Estimated by a model fitted to DFT

Calculations on the first-neighbour pair formed by the Mn_i defect and the As_Sc substitutional defect in bixbyite Sc2O3 with surrogate HSE06 (remark: shallow levels aren't counted) yield a -1/-2 charge-state transition energy above the VBM of 4.74 eV.